Predictions of a model fitted to DFT for materials that may not exist:

| Crystal | Space group | System | Functional | Remark | Result |
|---|---|---|---|---|---|
| CaMgSi | Pnma | Sc on Mg's site, in the growth that favours it most | ML-r2SCAN with HSE06 band edges | further charges may be stable | formation energy with Fermi level in mid gap 0.28 eV |
| lanthanum bismuth aluminum sulfide (LaBi2Al5S12) | I41/acd, #142 | P incorporated on the Bi sublattice (P_Bi) | an ML model of the study of a defect (r2SCAN, against HSE06's band edges) | further charges may be stable | defect's formation energy in mid-gap, under the growth that favours it 1.17 eV |
| CaLa4Si5O17 | P21/m | La on Ca's site, in the growth that favours it most | ML-r2SCAN with HSE06 band edges | further charges may be stable | formation energy with Fermi level in mid gap -0.96 eV |
| Ga8SbAs7 | F-43m, #216 | interstitial F atom (F_i) | an ML model of the study of a defect (r2SCAN, against HSE06's band edges) | further charges may be stable | defect's formation energy in mid-gap, under the growth that favours it 1.22 eV |
| Y2O3 | P-3m1 | S on O's site, in the growth that favours it most | ML-r2SCAN with HSE06 band edges | further charges may be stable | formation energy with Fermi level in mid gap 1.39 eV |
| Sn3GeO8 | Immm, #71 | interstitial Rh atom (Rh_i) | an ML model of the study of a defect (r2SCAN, against HSE06's band edges) | further charges may be stable | defect's formation energy in mid-gap, under the growth that favours it 1.75 eV |
| sodium platinum selenide (Na2PtSe2) | Cmc21, #36 | F incorporated on the Se sublattice (F_Se), under the most favorable growth conditions for the defect | ML-r2SCAN with HSE06 band edges | further charges may be stable | formation energy with Fermi level in mid gap 2.37 eV |
| olivine MgNiSiO4 | - | Br incorporated on the O sublattice (Br_O), under the most favorable growth conditions for the defect | ML-r2SCAN with HSE06 band edges | further charges may be stable | formation energy with Fermi level in mid gap 2.92 eV |
| K5PPo | P4/mmm, #123 | Mn incorporated on the K sublattice (Mn_K), under the most favorable growth conditions for the defect | ML-r2SCAN+rVV10 with HSE06 band edges | further charges may be stable | formation energy with Fermi level in mid gap 1.37 eV |
| lead zirconium oxide (Pb2Zr3O8) | C2/m, #12 | Al incorporated on the Zr sublattice (Al_Zr), under the most favorable growth conditions for the defect | ML-r2SCAN+rVV10 with HSE06 band edges | further charges may be stable | formation energy with Fermi level in mid gap 0.00 eV |
| YScOSe2 | Pnma, #62 | interstitial Se (Se_i), under the most favorable growth conditions for the defect | ML-r2SCAN with HSE06 band edges | further charges may be stable | formation energy with Fermi level in mid gap 2.13 eV |
| Li3BN2 | P21/c, #14 | Si incorporated on the B sublattice (Si_B), under the most favorable growth conditions for the defect | ML-r2SCAN with HSE06 band edges | further charges may be stable | formation energy with Fermi level in mid gap 2.37 eV |
| fergusonite-type NdTaO4 | - | interstitial Ta (Ta_i), under the most favorable growth conditions for the defect | ML-r2SCAN with HSE06 band edges | further charges may be stable | formation energy with Fermi level in mid gap 1.29 eV |
| strontium tin sulfide (Sr2SnS4) | Ama2, #40 | Co incorporated on the Sn sublattice (Co_Sn), under the most favorable growth conditions for the defect | ML-r2SCAN+rVV10 with HSE06 band edges | further charges may be stable | formation energy with Fermi level in mid gap 1.47 eV |
| Lu(SO3)Pa | P21/m, #11 | interstitial Pa (Pa_i), under the most favorable growth conditions for the defect | ML-r2SCAN with HSE06 band edges | further charges may be stable | formation energy with Fermi level in mid gap 3.92 eV |
| LiB2C5N | Imm2 | interstitial N, in the growth that favours it most | ML-r2SCAN with HSE06 band edges | further charges may be stable | formation energy with Fermi level in mid gap 4.03 eV |